Rough figures, taken from calculations and perturbed at random.

Checked the approximate DFT (r2SCAN) vacancy formation energy for vacancy-assisted diffusion of substitutional Si on Ag sites in fcc Ag and got 0.45 eV.
Approximate DFT (r2SCAN) predicts the activation energy of diffusion for Ag migration by the vacancy mechanism in Cu (Fm-3m, fcc, on Cu's site, paired with a vacancy of Cu) to be about 2.44 eV.
Density functional theory with approximate hybrid DFT (HSE06) puts the energy of the highest-lying transition state in which the impurity atom moves for vacancy-assisted diffusion of substitutional In on Y sites in rhombohedral YOF (charge state -3) at about 1.7 eV.
Note that the approximate DFT (r2SCAN) vacancy formation energy for vacancy-assisted diffusion of substitutional Mo on Ti sites in hcp Ti is 2.0 eV.
System: the complex formed by a vacant O site and a vacant O site in monoclinic HfO$_2$ (#14); functional: approximate DFT (r2SCAN); charge-state transition level (+1/+2) referenced to the VBM: about 3.0 eV.
Within the approximate DFT (r2SCAN) approximation, the unrelaxed work of separation for the a-ZrO$_2$–Os$_3$Tl interface (remark: a learned potential made the glass) takes the value 0.20 J/m².
Using approximate DFT (r2SCAN), we find that the ΔE$_m$ for 3D migration for diffusion of interstitial Ag in zincblende GaAs (charge state +1) is about 0.18 eV.
For R-3m YOF(0001) on F-43m ZnS(111)A, the W$_{sep}$ at the approximate r²SCAN+rVV10 level of theory is 0.37 J/m².
Question: For Ar migration by the interstitial mechanism in YOF (R-3m, rhombohedral, charge 0), what is the E$_{mig}$ within the (0 0 1) plane in approximate hybrid DFT (HSE06)? Answer: about 1.04 eV.
Applied to the complex formed by a substitutional F impurity at the O site and a substitutional Nb impurity at the Hf site in monoclinic HfO$_2$ (#14), approximate hybrid DFT (HSE06) gives the E$_b$ for F$_\text{O}^{+1}$ + Nb$_\text{Hf}^{-1}$ → (F$_\text{O}$–Nb$_\text{Hf}$)$^{0}$ (isolated defects minus complex) as 0.60 eV.
For the charge-state transition level (-2/-1) referenced to the VBM for N on O's site next to Y on Zr's site in ZrSiO4 (I41/amd), the approximate hybrid DFT (HSE06) value is 2.8 eV.
Q: What is the approximate HSE06 + spin-orbit coupling ΔE$_{seg}$ (bulk reference) for the B_Si defect coordinated to 3 Ti and 3 Si at site 1 in plane 1 of Si/a-Ti$_{0.50}$Si$_{0.50}$ junction sample 11? A: -0.43 eV.
We report the approximate DFT (r2SCAN) ΔE$_m$ for 3D migration for diffusion of interstitial Si in zincblende ZnS (charge state 0) (remark: At the highest saddle the closed shell isn't the lowest electronic state) as 0.88 eV.
